crystal, method, remark, work of separation W_sep [J/m2]
P-3m1 La2O2Se(0001) on Pnma Sb2Se3(100), ML-r2SCAN+rVV10, this method failed a lab check, 0.3